Estimates only: a machine-learned model predicted what each named method would give, and no value below is a calculation or measurement. Some random noise has been added.

In the case of Ru(0001) on LiAlO2(100) (γ-LiAlO2 structure) with F at a dose of 4.2e14 cm^-2 trapped beneath the film (remark: not checked against measurements), the relaxed separation work (lower of the values for leaving the impurity on the film or on the substrate) from ML-predicted DFT-r2SCAN is 0.4 J/m².
Checked the ML-predicted DFT-r2SCAN relaxed film-substrate work of separation for Cu(111) bonded to Al2O3(0001) (corundum structure) with 11.5 atoms of B per square nanometre in between (remark: not checked against measurements) and got 0.76 J/m².
What does ML-predicted DFT-r2SCAN give for the film-substrate work of separation (including relaxation, with the impurity remaining on the surface where it is more stable) of the Ni(001)/MgTiO3(10-14) (ilmenite structure) stack with S at 6.7 atoms per nm² between the layers (remark: not checked against measurements)? 0.2 J/m².
With ML-predicted r²SCAN+rVV10, the interfacial work of separation (both surfaces relaxed, impurity retained by the one that binds it more strongly) for TiN(001)/N-terminated Ta2N(-12-11) (ε-Fe2N structure) with P at 0.54 monolayer coverage between film and substrate (remark: this method has passed no lab check, and failed one on pairs that react) is 1.0 J/m².
For a system consisting of an interface holding C at 6.2 atoms per nm² between Re(0001) and MoO2(-101) (tugarinovite structure) (remark: this method has passed no lab check, and failed one on pairs that react), the ML-predicted r²SCAN+rVV10 relaxed film-substrate work of separation is 2.0 J/m².
Q: What is the ML-predicted DFT-r2SCAN work of adhesion (energy per area to part the interface into relaxed surfaces, leaving the impurity where the energy is lower) for TaN(001) (rock salt structure) covered first with N at a coverage of 3/4 ML and then with Cu(001) (remark: not checked against measurements)? A: 1.6 J/m².
Using ML-predicted r²SCAN+rVV10, we find that the relaxed separation work for the interface between Ru(0001) and RuO2(101) (rutile structure) containing H at 5.1 atoms per nm² (remark: this method has passed no lab check, and failed one on pairs that react) is 2.6 J/m².
According to ML-predicted DFT-r2SCAN, the relaxed work of separation (impurity left on the energetically preferred surface) for ZrO2(-111) (baddeleyite structure) coated with Pd(001), with 3.4e14 P atoms per square centimetre at the boundary (remark: not checked against measurements) equals about 0.4 J/m².
Evaluating the work of separation for W(110) deposited over O at 12.9 atoms per nm² on ThO2(111) (fluorite structure) (remark: this method failed a lab check: a work of adhesion's change between two substrates) with ML-predicted r²SCAN+rVV10 gives 0.8 J/m².
This section concerns the Ta(110)/HfO2(101) (tetragonal zirconia structure) stack with 5.9e14 B atoms per square centimetre between the layers (remark: this method failed a lab check: a work of adhesion's change between two substrates), whose film-substrate work of separation (including relaxation, with the impurity remaining on the surface where it is more stable) in ML-predicted r²SCAN+rVV10 is 2.48 J/m².
We consider Nb2O5(111) (B-type pentoxide structure) coated with Nb(110), with a sheet density of 1.2e15 P atoms per cm² at the boundary (remark: not checked against measurements), for which the ML-predicted DFT-r2SCAN work of separation (relaxed, with the impurity staying on whichever surface gives the lower energy) is 0.16 J/m².
ML-predicted r²SCAN+rVV10 puts the relaxed film-substrate work of separation for a layer of K(110) on a substrate of Sc-terminated ScB2(0001) (aluminium diboride structure) with 11.7 atoms/nm² of Zr sandwiched between them (remark: this method has passed no lab check, and failed one on pairs that react) at 1.13 J/m².
Within the ML-predicted DFT-r2SCAN approximation, the work of separation after relaxation for Ni(111)/PtCoO2(01-12) (delafossite structure) with 2/3 ML of H between film and substrate (remark: not checked against measurements) takes the value 1.2 J/m².
The ML-predicted r²SCAN+rVV10 number for the work of adhesion (energy per area to part the interface into relaxed surfaces, leaving the impurity where the energy is lower) of Ag(111) on Ta3N5(110) (pseudobrookite structure) with Al at a dose of 6.2e14 cm^-2 between them (remark: this method failed its lab check) is 1.7 J/m².
[ML-predicted r²SCAN+rVV10] The work of separation (relaxed separated slabs minus the joined interface, per unit area, with the impurity on its preferred side) for CuZn(110) on Ni2Si(210) (Co2Si structure) with B at a dose of 5.6e14 cm^-2 between them (remark: this method has passed no lab check, and failed one on pairs that react) is 2.9 J/m².
We consider Sc(0001) bonded to B-terminated ZrB2(0001) (aluminium diboride structure) with N at an areal density of 3.3 nm^-2 in between (remark: not checked against measurements), for which the ML-predicted DFT-r2SCAN relaxed work of adhesion is 6.1 J/m².
